Estimated by a model fitted to DFT

Q: What does ML-predicted HSE06 give for the complex formed by F in an interstitial position and Se incorporated on the O sublattice in monoclinic HfO<sub>2</sub> (space group P2<sub>1</sub>/c, #14)?
A: The E<sub>b</sub> for neutral pair from neutral constituents (positive if bound) is 1.42 eV.

Task: estimate the surrogate HSE06 result for the complex formed by a substitutional O impurity and a substitutional In impurity in diamond-cubic Ge.
Answer: E<sub>b</sub> for neutral pair from neutral constituents (positive if bound) 1.75 eV